Surrogate-model predictions

[ML-estimated hybrid DFT (HSE06)] InGaZnO4 (P2/m), Al on Zn's site next to Be on In's site, an ordered alloy: E_bind for neutral pair from neutral constituents (energy cost of separating the pair) = 2.6 eV
[ML-estimated hybrid DFT (HSE06)] carbon (Fd-3m, cubic), nearest-neighbor Ni_{i}–S_{C} pair: E_bind for Fermi energy at the conduction band edge (energy cost of separating the pair) = 2.51 eV
[ML-predicted hybrid DFT (HSE06)] fluorite calcium fluoride, nearest-neighbor Li_{i}–N_{F} pair: E_bind for N_{F}′ + Li_{i}^{•} → (N_{F}-Li_{i})^{×} (energy cost of separating the pair) = 1.03 eV
[ML-predicted hybrid DFT (HSE06)] HfO2 (Pca21), Y on Hf's site next to interstitial Li: E_bind for Y_{Hf}′ + Li_{i}′ → (Y_{Hf}-Li_{i})′′ (energy cost of separating the pair) = 0.12 eV
[estimated hybrid DFT (HSE06)] germanium, nearest-neighbor N_{i}–As_{Ge} pair: E_bind for As_{Ge}^{•} + N_{i}′ → (As_{Ge}-N_{i})^{×} (energy cost of separating the pair) = 0.71 eV
[ML-predicted hybrid DFT (HSE06)] silicon, nearest-neighbor V_{Si}–Re_{Si} pair (remark: shallow levels aren't counted): (0/+) defect level above the top of the valence band = 0.67 eV
[surrogate hybrid DFT (HSE06)] hafnon (hafnium silicate), nearest-neighbor Sc_{Si}–Cd_{Si} pair: E_bind for Cd_{Si}^{•} + Sc_{Si}^{•} → (Cd_{Si}-Sc_{Si})^{••} (energy cost of separating the pair) = 0.31 eV
[ML-hybrid DFT (HSE06)] aluminum nitride, nearest-neighbor Al_{i}–Hf_{Al} pair: E_bind for Hf_{Al}^{×} + Al_{i}^{•} → (Hf_{Al}-Al_{i})^{•} (energy cost of separating the pair) = 1.36 eV
[ML-DFT (r2SCAN)] Nb (Im-3m), Ru migration by the vacancy mechanism, bcc, on Nb's site, paired with a vacancy of Nb: migration barrier = 1.57 eV
[ML-estimated hybrid DFT (HSE06)] HfZrO4 (Pc), Ca on Zr's site next to W on Zr's site, an ordered alloy: E_bind for Ca_{Zr}′′ + W_{Zr}′ → (Ca_{Zr}-W_{Zr})′′′ (energy cost of separating the pair) = -0.2 eV
[ML-predicted hybrid DFT (HSE06)] theta-alumina, nearest-neighbor Cr_{i}–Na_{Al} pair (remark: shallow levels aren't counted): (2-/-) defect level above the top of the valence band = 6.01 eV
[surrogate hybrid DFT (HSE06)] rutile germanium dioxide (P42/mnm, tetragonal), nearest-neighbor C_{i}–P_{O} pair: E_bind for P_{O}^{×} + C_{i}^{•} → (P_{O}-C_{i})^{•} (energy cost of separating the pair) = 2.22 eV
[ML-estimated hybrid DFT (HSE06)] ZnSe (F-43m), Cr migration by the interstitial mechanism, zinc-blende, charge +3: migration barrier = 1.14 eV
[ML-hybrid DFT (HSE06)] molybdenite (molybdenum disulfide) (P63/mmc, hexagonal), nearest-neighbor Se_{S}–K_{Mo} pair: E_bind for Fermi energy at the conduction band edge (energy cost of separating the pair) = -0.12 eV
[ML-estimated hybrid DFT (HSE06)] zinc telluride, nearest-neighbor F_{Te}–C_{Te} pair: E_bind for C_{Te}′′ + F_{Te}^{•} → (C_{Te}-F_{Te})′ (energy cost of separating the pair) = 0.74 eV
[surrogate hybrid DFT (HSE06)] 2H-tungsten diselenide, nearest-neighbor Ti_{W}–Ta_{W} pair: E_bind for Ta_{W}′ + Ti_{W}^{×} → (Ta_{W}-Ti_{W})′ (energy cost of separating the pair) = -0.05 eV
[estimated hybrid DFT (HSE06)] α-quartz SiO2 (P3221), Y on Si's site next to Y on Si's site: E_bind for Fermi energy at the conduction band edge (energy cost of separating the pair) = -0.83 eV
[ML-predicted hybrid DFT (HSE06)] m-zirconia, nearest-neighbor K_{Zr}–F_{O} pair: E_bind for F_{O}^{•} + K_{Zr}′ → (F_{O}-K_{Zr})^{×} (energy cost of separating the pair) = 0.96 eV
[ML-hybrid DFT (HSE06)] wurtzite GaN (P63mc), Br on N's site next to Fe on Ga's site: E_bind for neutral pair from neutral constituents (energy cost of separating the pair) = 1.56 eV
[estimated hybrid DFT (HSE06)] beta-gallium oxide (C2/m, monoclinic), nearest-neighbor Ge_{Ga}–C_{O} pair (remark: shallow levels aren't counted): (+/5+) defect level above the top of the valence band = 1.95 eV
[ML-predicted hybrid DFT (HSE06)] rutile (titanium dioxide), nearest-neighbor C_{i}–Mg_{Ti} pair: E_bind for Mg_{Ti}′′ + C_{i}^{•} → (Mg_{Ti}-C_{i})′ (energy cost of separating the pair) = 0.44 eV
[ML-hybrid DFT (HSE06)] 4H-silicon carbide, nearest-neighbor Ta_{Si}–Mg_{Si} pair: E_bind for Fermi energy at mid-gap (energy cost of separating the pair) = 1.23 eV
[surrogate DFT (r2SCAN)] bixbyite yttrium oxide, I diffusing interstitially, 3+ charge state: migration barrier = 1.79 eV
[ML-estimated hybrid DFT (HSE06)] CuAu-I ordered In0.5Ga0.5As (P-4m2, tetragonal), nearest-neighbor F_{As}–Be_{In} pair, chemically ordered alloy: E_bind for Be_{In}′ + F_{As}^{••} → (Be_{In}-F_{As})^{•} (energy cost of separating the pair) = 0.89 eV